Estimates for ideal, clean interfaces

estimated r2SCAN+rVV10 run on Al(111)/YNbO4(22-1) interface (remark: this method failed a lab check: work of separation) finished: work of separation (WoS) = 0.98 J/m²
estimated r2SCAN+rVV10 run on PdHg(110)/Ti5Si3(10-11) interface finished: work of separation (WoS) = 2.87 J/m²
estimated r2SCAN+rVV10 run on Au(111) on TaN-ended Ta2N(−12−11) (ε-Fe2N structure) (remark: this method has passed no lab check, and failed one on pairs that react) finished: interfacial cleavage energy = 3.11 J/m²
estimated r2SCAN+rVV10 run on Cu(001) in contact with SrMoO3(110) (cubic perovskite structure) (remark: this method has passed no lab check, and failed one on pairs that react) finished: interfacial cleavage energy = 1.46 J/m²
estimated r2SCAN+rVV10 run on Ca(111)/Ta2Se3(10-1) interface finished: work of separation (WoS) = 1.43 J/m²
estimated r2SCAN+rVV10 run on NbAs(103)/In(110) interface finished: work of separation (WoS) = 1.32 J/m²
estimated r2SCAN+rVV10 run on Y(0001) in contact with LaScO3(010) (orthorhombic perovskite structure) (remark: this method failed a lab check: a work of adhesion's change between two substrates) finished: interfacial cleavage energy = 2.31 J/m²
estimated r2SCAN+rVV10 run on MoB(001)/CrO2(101) interface finished: work of separation (WoS) = 2.66 J/m²
estimated r2SCAN+rVV10 run on Pnma MoGe2(001) on Fm-3m NaCl(110) (remark: this method failed a lab check: work of separation) finished: work of separation (WoS) = 0.54 J/m²
estimated r2SCAN+rVV10 run on WC(10-10)/SrSnO3(001) interface (remark: this method failed a lab check: work of separation) finished: work of separation (WoS) = 2.04 J/m²
estimated r2SCAN+rVV10 run on WN(0001)/PaIr3(110) interface finished: work of separation (WoS) = 5.91 J/m²
estimated r2SCAN+rVV10 run on Rh(001) in contact with LaOCl(001) (matlockite structure) (remark: this method failed a lab check: a work of adhesion's change between two substrates) finished: interfacial cleavage energy = 0.89 J/m²
estimated r2SCAN+rVV10 run on Os(10-10)/Al(110) interface finished: work of separation (WoS) = 4.05 J/m²
estimated r2SCAN+rVV10 run on ThNi2(0001)/rhombohedral Al2O3(0001) interface (remark: this method failed a lab check: work of separation) finished: work of separation (WoS) = 1.84 J/m²
estimated r2SCAN+rVV10 run on Ag(111)/Sr3BiN(110) interface (remark: this method failed a lab check: work of separation) finished: work of separation (WoS) = 0.84 J/m²
estimated r2SCAN+rVV10 run on MnPt(101)/SnO2(100) interface (remark: this method failed a lab check: work of separation) finished: work of separation (WoS) = 1.84 J/m²
estimated r2SCAN+rVV10 run on Os(0001)/ThSiO4(100) interface (remark: this method failed a lab check: work of separation) finished: work of separation (WoS) = 1.41 J/m²
estimated r2SCAN+rVV10 run on ScSi(010)/AlB2-type YSi2(11-20) interface finished: work of separation (WoS) = 1.94 J/m²
estimated r2SCAN+rVV10 run on P63/mmc Ta2AlC(0001) on I4/mmm K2HgO2(001) (remark: this method failed a lab check: work of separation) finished: work of separation (WoS) = 0.71 J/m²
estimated r2SCAN+rVV10 run on ScRh3(100)/SrP(10-10) interface (remark: this method failed a lab check: work of separation) finished: work of separation (WoS) = 3.06 J/m²
estimated r2SCAN+rVV10 run on P-4m2 InGaAs2(100) [zincblende (110)] on Fm-3m PbS(100) finished: work of separation (WoS) = 0.4 J/m²
estimated r2SCAN+rVV10 run on TaS2(0001)/NdMg2(111) interface finished: work of separation (WoS) = 2.44 J/m²
estimated r2SCAN+rVV10 run on Pb(111) in contact with Ta-terminated TaN(10−12) (tungsten carbide structure) (remark: this method has passed no lab check, and failed one on pairs that react) finished: interfacial cleavage energy = 2.49 J/m²
estimated r2SCAN+rVV10 run on SrCl2(110)/LaOF(100) interface finished: work of separation (WoS) = 0.74 J/m²
estimated r2SCAN+rVV10 run on Mo(110)/V2AlC(0001) interface finished: work of separation (WoS) = 6.07 J/m²
estimated r2SCAN+rVV10 run on LaZn(110)/KCl(110) interface (remark: this method failed a lab check: work of separation) finished: work of separation (WoS) = 0.47 J/m²
estimated r2SCAN+rVV10 run on Pm-3m TmMg(110) on P3221 SiO2(10-10) (remark: this method failed a lab check: work of separation) finished: work of separation (WoS) = 3.52 J/m²
estimated r2SCAN+rVV10 run on Fm-3m PbSe(100) on P42/mnm MgF2(100) finished: work of separation (WoS) = 0.25 J/m²
estimated r2SCAN+rVV10 run on Ge(110)/Gd3BiO3(100) interface finished: work of separation (WoS) = 1.24 J/m²
estimated r2SCAN+rVV10 run on Hf2Ge(101)/TiN(100) interface finished: work of separation (WoS) = 1.72 J/m²
estimated r2SCAN+rVV10 run on TiB2(10-12)/SrS2(100) interface (remark: this method failed a lab check: work of separation) finished: work of separation (WoS) = 3.2 J/m²
estimated r2SCAN+rVV10 run on Cu2SnTe3(101)/bcc W(111) interface finished: work of separation (WoS) = 3.03 J/m²